# Machine-learning estimates for materials that may not exist

When CaCuF$_{4}$ [No. 140] is calculated with ML-r2SCAN+U+rVV10, the predicted lowest direct bandgap is 3.61 eV.
When Ge$_{3}$NF$_{8}$ [No. 9] is calculated with ML-r2SCAN+U, the predicted lowest direct bandgap is 4.36 eV.
We ran ML-HSE06 hybrid DFT on LaCuSeS [No. 14] and found that its predicted lowest direct bandgap is 1.64 eV.
We ran ML-HSE06 hybrid DFT on C$_{28}$H$_{36}$O$_{2}$S$_{4}$Hg$_{2}$ [No. 2] and found that its predicted lowest direct bandgap is 3.70 eV.
When P$_{11}$H$_{10}$N$_{4}$O [No. 41] is calculated with ML-r2SCAN+rVV10, the predicted lowest direct bandgap is 2.04 eV.
When Li4Mg5Te12 [Pmma] is calculated with ML-r2SCAN+U, the predicted lowest direct bandgap is 0.99 eV.
We ran ML-GW (G0W0@r2SCAN) on Sr$_{3}$Al$_{2}$O$_{5}$Cl$_{2}$ [No. 147] and found that its predicted lowest direct bandgap is 7.05 eV.
We ran ML-r2SCAN+U on GaSbO4 [P3121] and found that its predicted lowest direct bandgap is 3.11 eV.
When NaGaCu2Ge4Te6Au2 [Pna21] is calculated with ML-HSE06 hybrid DFT, the predicted lowest direct bandgap is 1.09 eV.
When Sr$_{2}$Mg$_{3}$Cd$_{2}$Se$_{7}$ [No. 105] is calculated with ML-r2SCAN+rVV10, the predicted lowest direct bandgap is 2.07 eV.
We ran ML-HSE06 hybrid DFT on Na2Co3NbO8 [R-3m] and found that its predicted lowest direct bandgap is 3.83 eV.
We ran ML-HSE06 hybrid DFT on Na$_{2}$AuSb [No. 15] and found that its predicted lowest direct bandgap is 0.83 eV.
We ran ML-GW (G0W0@r2SCAN) on Ni$_{17}$O$_{24}$ [No. 10] and found that its predicted lowest direct bandgap is 1.08 eV.
When InHfSbS$_{5}$ [No. 12] is calculated with ML-HSE06 hybrid DFT, the predicted lowest direct bandgap is 1.61 eV.
We ran ML-PBE0 on Ca$_{3}$CdOsO$_{6}$ [No. 167] and found that its predicted lowest direct bandgap is 2.18 eV.
When Ca3Ta2O8 [I41/a] is calculated with ML-HSE06 hybrid DFT, the predicted lowest direct bandgap is 5.85 eV.